Provenance: each value below was estimated by a machine-learned model emulating the named method, and none was calculated or measured. Some random noise has been added.

We consider Ti(0001) in contact with Ga-ended 211 MAX-type Ti2GaC(0001) across an interface containing 5.3 atoms/nm² of P (remark: this method has passed no lab check, and failed one on pairs that react), for which the ML-predicted r2SCAN+rVV10 work of separation (relaxed, with the impurity staying on whichever surface gives the lower energy) is 2.8 J/m².
For the interface between Al(001) and Ti-ended aluminium diboride-type TiB2(0001) containing S at a dose of 8.4e14 cm^-2 (remark: this method has passed no lab check, and failed one on pairs that react), the ML-predicted r2SCAN+rVV10 relaxed work of adhesion is 0.8 J/m2.
According to ML-predicted r2SCAN, the relaxed interfacial work of separation for the Sn(100)/MoO2(010) (tugarinovite structure) interface with O at a coverage of 3/4 ML (remark: not checked against measurements) equals 0.5 J/m².
Our ML-predicted r2SCAN estimate of the relaxed work of separation (cost per unit area of detaching the film, with the impurity on the more favourable face) for the Al(111)/N-ended Ti3AlN(001) (antiperovskite structure) junction incorporating 7.1e14 atoms/cm² of O (remark: not checked against measurements) is 0.9 J/m².
For Sn(100) bonded to C54-type TiSi2(001) with a sheet density of 1.1e15 Cl atoms per cm² in between (remark: this method has passed no lab check, and failed one on pairs that react), the film-substrate work of separation (including relaxation, with the impurity remaining on the surface where it is more stable) expected from ML-predicted r2SCAN+rVV10 is 0.7 J/m².
